Surrogate-model predictions

Crystal & Symmetry & System & Functional & Migration barrier [eV] \\
\hline
SiC & F-43m & N migration by the vacancy mechanism, 3C, on C's site, paired with a vacancy of C, charge -2 & ML-estimated HSE06 & 3.98 \\